Machine-learning estimates, not calculations

formula, symmetry, system, method, remark, result
diamond cubic elemental silicon, Fd-3m, (Mn_i–Zn_Si) defect complex, ML-estimated DFT-HSE06, shallow levels aren't counted, transition level ε(+1/0) measured from the VBM 0.43 eV
hafnium(IV) silicate, I41/amd, (In_Hf–C_O) defect complex, ML-estimated DFT-HSE06, shallow levels aren't counted, transition level ε(0/-1) measured from the VBM 3.34 eV
cubic diindium trioxide, -, (Y_In–S_O) defect complex, surrogate DFT-HSE06, shallow levels aren't counted, transition level ε(+6/+4) measured from the VBM 0.67 eV
hafnium zirconate, Pc, "(Mg_Hf–Ca_Hf) defect complex, an ordered alloy", ML-DFT-HSE06, shallow levels aren't counted, transition level ε(-1/-2) measured from the VBM 1.28 eV
monoclinic HfO2, P21/c, As on O's site next to interstitial Cu, estimated DFT-HSE06, shallow levels aren't counted, transition level ε(+1/0) measured from the VBM 2.6 eV
wurtzite ZnO, P63mc, C on O's site next to P on O's site, estimated DFT-HSE06, shallow levels aren't counted, transition level ε(+1/0) measured from the VBM 1.64 eV
alpha-gallium mononitride, -, (Be_i–Sn_Ga) defect complex, ML-predicted DFT-HSE06, shallow levels aren't counted, transition level ε(+3/+1) measured from the VBM 2.64 eV
ZrSiO4, I41/amd, Ag on Si's site next to Mo on Zr's site, surrogate DFT-HSE06, shallow levels aren't counted, transition level ε(+1/0) measured from the VBM 1.4 eV
InGaZnO4, P2/m, "Li on Ga's site next to Ti on Ga's site, an ordered alloy", ML-estimated DFT-HSE06, shallow levels aren't counted, transition level ε(0/-1) measured from the VBM 0.73 eV
MgO, Fm-3m, Al on Mg's site next to C on O's site, ML-estimated DFT-HSE06, shallow levels aren't counted, transition level ε(+7/+5) measured from the VBM 0.53 eV
alpha-quartz silicon(IV) oxide, P3221, (O_i–Sr_Si) defect complex, ML-predicted DFT-HSE06, shallow levels aren't counted, transition level ε(-2/-4) measured from the VBM 5.71 eV
C, Fd-3m, Mg on C's site next to interstitial Ni, surrogate DFT-HSE06, shallow levels aren't counted, transition level ε(+1/0) measured from the VBM 1.57 eV